Predictions of a model fitted to DFT for real and hypothetical materials (not first-principles results):

Q: What does ML-r2SCAN+rVV10 with HSE06 band edges give for P21/c Pb2O3 (100)/P63mc InN (10-10)?
A: The VBM of Pb2O3 relative to InN is -0.38 eV.

Task: estimate the ML-r2SCAN+rVV10 with HSE06 band edges result for R-3m Bi2Se3(0001) on I41/a CaMoO4(112).
Answer: VBM of Bi2Se3 relative to CaMoO4 2.50 eV

Q: What does ML-r2SCAN+rVV10 with HSE06 band edges give for Fm-3m Li2S(110) on Fm-3m Mg2Sn(110)?
A: The VBM of Li2S relative to Mg2Sn is -3.39 eV.

Task: estimate the ML-r2SCAN+rVV10 with HSE06 band edges result for R-3m BaSiF6(10-10) on Ia-3 Lu2O3(100).
Answer: VBM of BaSiF6 relative to Lu2O3 -3.79 eV

Task: estimate the ML-r2SCAN+rVV10 with HSE06 band edges result for Pm-3m RbHgF3 (110)/P21/c SrNb2O6 (010), lattice match 2.
Answer: VBM of RbHgF3 relative to SrNb2O6 0.25 eV

Task: estimate the ML-r2SCAN+rVV10 with HSE06 band edges result for P3121 Se(10-10) on Fddd Ag2SO4(111), fit 2.
Answer: VBM of Se relative to Ag2SO4 0.40 eV

Task: estimate the ML-r2SCAN+rVV10 with HSE06 band edges result for Pnma GeS (100)/P-43m Cu3VSe4 (100).
Answer: VBM of GeS relative to Cu3VSe4 -0.10 eV

Q: What does ML-r2SCAN+rVV10 with HSE06 band edges give for Pnma SrCO3(001) on P4/nmm SnO(001)?
A: The VBM of SrCO3 relative to SnO is -1.90 eV.

Q: What does ML-r2SCAN+rVV10 with HSE06 band edges give for R-3m RbTbS2(10-14) on P-1 HfZrO4(001) [baddeleyite (001)] (remark: 4f levels left out)?
A: The VBM of RbTbS2 relative to HfZrO4 is 1.96 eV.

Q: What does ML-r2SCAN+rVV10 with HSE06 band edges give for R-3m RbYS2 (0001)/I-42d MgGeP2 (001)?
A: The VBM of RbYS2 relative to MgGeP2 is 0.94 eV.

Task: estimate the ML-r2SCAN+rVV10 with HSE06 band edges result for I4/mmm Ba2HfS4 (001)/P-3m1 Ba5Ta4O15 (0001).
Answer: VBM of Ba2HfS4 relative to Ba5Ta4O15 2.04 eV

Q: What does ML-r2SCAN+rVV10 with HSE06 band edges give for Fm-3m LiF(100) on Fm-3m AlN(100)?
A: The VBM of LiF relative to AlN is -5.21 eV.